Machine-learning estimates, not calculations

We ran ML-HSE06 on interstitial Cl next to interstitial Cu in wurtzite GaN (space group P63mc) (remark: shallow levels aren't counted) and found that its ε(+1/+2) − Ev is 1.83 eV. When a complex of a Cd-on-Hf substitution and vanadium in an interstitial position in hafnia (space group Pca21, no. 29) is calculated with surrogate HSE06 (remark: shallow levels aren't counted), the ε(+1/+3) − Ev is 0.53 eV.